Estimates, from a fitted model

# ML-estimated lattice constant c [Å]; ML-estimated Hill shear modulus [GPa]
RbSn2 (P6_3/mmc, #194), 11.12 11.0
HCl2 (I4/mmm), 9.02 3.53
SmFe2P2 (I4/mmm), 9.99 74
PrMn3P3 (P6_3/mmc, #194), 9.32 55
CsEuMn4As4 (P4/mmm, #123), 12.03 22.6
YbScO3 (P6_3cm, #185), 9.70 79
Rb2RhN2 (P-3m1, #164), 8.00 15.0
CuNdOSe (P4/nmm, #129), 8.71 36.7
YbCuSn (P63mc), 7.24 39.3
EuSi2Pt2 (P4/nmm), 9.56 47.5
Eu1.8Ho1.2WO6Cl3 (P6_3/m, #176), 5.58 43.0
Ba3SmTi2O9 (P6_3/mmc, #194), 12.52 65
CdMg(SCN)4 (I-4, #82), 7.54 7.7
MnGaBr4 (P-42c, #112), 13.03 7.4
Sr3TmB3O9 (P6_3cm, #185), 10.17 46.1
BiH6Tl3C6P6O3 (P6_3/mcm, #193), 9.70 8.9
HgGe2Sb6C6 (P-3), 9.24 23.6
Sn2B (P6_3/mmc, #194), 9.25 36.6
MgAs0.4P6.6Ru3 (R-3c, #167), 10.66 93
MgIrCl6 (R-3, #148), 16.60 10.4
Fe0.6Mg0.38Mn0.02Si0.1C0.9O3 (R-3c, #167), 17.33 53
Rb3Ti2I9 (P6_3/mmc, #194), 13.12 6.0
GdSnSiMn2 (I4/mmm, #139), 11.29 56
Cd0.99Pt0.01S (P63mc), 6.98 17.3